A fitted model's guesses for real and hypothetical materials (not first-principles results):

When the P63/mmc Hf(0001)/Pbcn FeAl3Si2(001) interface is calculated with ML-r2SCAN+rVV10, the shortest interatomic distance across the interface is 2.62 angstrom. We ran ML-r2SCAN+rVV10 on the C2/c Cu6Sn5(110)/Pnma GeS(100) interface and found that its shortest interatomic distance across the interface is 2.29 angstrom.